{"compound": "Hg2SbN3", "space_group": "Cmc21", "system": "(310) surface", "method": "ML-r²SCAN", "H adsorption energy (r2SCAN) [eV]": -1.1}
{"compound": "Ti₀.₇Hf₀.₃O₂ on a MoS₂ monolayer substrate", "method": "ML-r2SCAN with hybrid band edges", "remark": "a learned potential made the glass; this method failed a lab check", "electron injection barrier [eV]": 0.8}
{"compound": "MgIn₂S₄(100) [Fd-3m]/BAs(110) [F-43m]", "method": "ML-r2SCAN+rVV10", "remark": "this method failed a lab check", "ideal work of separation (W_sep) [J m⁻²]": 1.0}
{"compound": "AlPrO₃ on a 4H-SiC substrate", "method": "ML-r2SCAN with hybrid band edges", "remark": "a learned potential made the glass; this method failed a lab check; 4f levels left out", "electron injection barrier [eV]": 0.7}